Task: estimate the ML-DFT-r2SCAN result for WSrBa2O6 (R-3, no. 148) (remark: without LO-TO splitting).
Answer: highest zone-center phonon 812 cm⁻¹

Task: estimate the ML-DFT-r2SCAN result for MoFe2O6 (P-42m, no. 111) (remark: without LO-TO splitting).
Answer: highest zone-center phonon 890 cm⁻¹

Task: estimate the ML-r2SCAN+U result for NaZr2TiF11 (Pc) (remark: without LO-TO splitting).
Answer: highest zone-center phonon 623 cm⁻¹

Task: estimate the ML-DFT-r2SCAN result for Sr2BO3Cl (P321, no. 150) (remark: without LO-TO splitting).
Answer: highest zone-center phonon 1269 cm⁻¹

Task: estimate the ML-DFT-r2SCAN result for RbH2PO3Se (Cm, no. 8) (remark: without LO-TO splitting).
Answer: highest zone-center phonon 2886 cm⁻¹

Q: What does ML-DFT-r2SCAN give for RuSi15B8P8 (C2, no. 5) (remark: without LO-TO splitting)?
A: The highest zone-center phonon is 706 cm⁻¹.

Q: What does ML-r2SCAN+rVV10 give for LaNaSiS4 (P2_12_12_1, no. 19) (remark: without LO-TO splitting)?
A: The highest zone-center phonon is 562 cm⁻¹.

Task: estimate the ML-DFT-r2SCAN result for Sr3LaSb3As12Ru5 (P1, no. 1) (remark: without LO-TO splitting).
Answer: highest zone-center phonon 288 cm⁻¹

Q: What does ML-DFT-HSE06 give for TaTi4N7 (C2/m, no. 12) (remark: without LO-TO splitting)?
A: The highest zone-center phonon is 828 cm⁻¹.

Q: What does ML-r2SCAN+rVV10 give for CaMgZnAs2 (P3m1) (remark: without LO-TO splitting)?
A: The highest zone-center phonon is 285 cm⁻¹.

Task: estimate the ML-DFT-r2SCAN result for Zr6In6HCl18 (P1, no. 1) (remark: without LO-TO splitting).
Answer: highest zone-center phonon 782 cm⁻¹

Task: estimate the ML-DFT-r2SCAN result for ZnBaF2 (R-3m, no. 166) (remark: without LO-TO splitting).
Answer: highest zone-center phonon 361 cm⁻¹

Q: What does ML-DFT-r2SCAN give for Fe2Bi2O2SSe (P4mm, no. 99) (remark: without LO-TO splitting)?
A: The highest zone-center phonon is 449 cm⁻¹.

Task: estimate the ML-HSE06+D3 result for SnK (I4_1/acd, no. 142) (remark: without LO-TO splitting).
Answer: highest zone-center phonon 187 cm⁻¹

Task: estimate the ML-r2SCAN+rVV10 result for NdRbTe2 (R-3m, no. 166) (remark: without LO-TO splitting).
Answer: highest zone-center phonon 144 cm⁻¹

Q: What does ML-DFT-r2SCAN give for Pd8Ga8Sr3Ba3 (I-43m, no. 217) (remark: without LO-TO splitting)?
A: The highest zone-center phonon is 210 cm⁻¹.